Surrogate-model predictions for known or invented materials (not simulated directly).

A (10-17)-oriented surface of ZrMgN2 [R-3m] was studied in ML-r2SCAN, where its position of filled surface states above the valence band edge equals 0.151 eV.

Zn2Ag2Ca [I4/mmm] was studied in ML-r2SCAN, where its calculated density equals 6.39 g cm⁻³.

CrNb12Ge3 [Pmmm] was studied in ML-r2SCAN, where its transport spin polarization P_t equals -5 %.

Within ML-r2SCAN shifted to the HSE06 gap, PdB5O7F3 [Cmc21] is found to have a photon energy at which the direct absorption coefficient reaches 1 μm⁻¹ of 4.40 eV.